Surrogate-model predictions

Q: What does estimated HSE06 give for the As_Hf-S_O complex in monoclinic HfO2?
A: The binding energy (attraction positive) for As_Hf(+1) + S_O(+2) → As_Hf–S_O(+3) is 0.96 eV.

Q: What does ML-HSE06 give for the Ti_Al-Be_i complex in α-Al2O3 (remark: shallow levels aren't counted)?
A: The thermodynamic +1/0 level above the valence band is 6.48 eV.

Task: estimate the estimated HSE06 result for the 1NN complex of substitutional Cl on the C site with the Sc-on-Si substitution in 4H-SiC (remark: shallow levels aren't counted).
Answer: transition level below conduction band (0/-1) 0.3 eV

Task: estimate the estimated HSE06 result for a nearest-neighbor pair of a Mn_i interstitial and a H interstitial in wurtzite AlN.
Answer: stabilization energy of the pair in H_i(+1) + Mn_i(+1) → H_i–Mn_i(+2) 0.18 eV

Task: estimate the estimated r2SCAN result for Mg_i(0) in SiO2 (α-quartz).
Answer: activation energy for migration 0.61 eV

Task: estimate the ML-predicted HSE06 result for an extra Na atom between lattice sites as a nearest neighbour of the W-on-Zr substitution in monoclinic ZrO2 (P21/c) (remark: shallow levels aren't counted).
Answer: 0/-1 level relative to the VBM 4.99 eV

Task: estimate the ML-HSE06 result for a Cd_Hf substitution paired with a zirconium vacancy in Hf0.5Zr0.5O2 in hafnia's polar orthorhombic form, with Hf and Zr in alternate (001) planes.
Answer: charge-neutral pair binding energy 1.25 eV

Task: estimate the surrogate r2SCAN result for the +3 state of the Nb interstitial in WSe2 (bulk 2H).
Answer: migration barrier 1.63 eV